1. calcium lanthanum palladium arsenide (CaLaPd2As4) (Amm2): ML-DFT-r2SCAN maximum plasma energy ħω_p 5.49 eV
2. strontium erbium fluoride (SrErF5) (C2/c): ML-r2SCAN+rVV10 (remark: 4f levels left out) predicted minimum direct band gap 8.06 eV